Estimates, from a fitted model

For each compound: ML-estimated melting point [K]; ML-estimated Debye temperature [K]
GeIrPd, 1434, 250
CuIn, 784, 250
LaGa3, 1394, 290
TbAl8Cr4, 1658, 510
LaI0.75Br2.25, 1038, 170
Ta0.9V0.1C0.94, 3569, 600
Ti26Ga9Ru8, 1638, 380
Nb3I7 (Cmce, #64), 1044, 140
RuGa6, 856, 310
Rb3GaSe3, 992, 150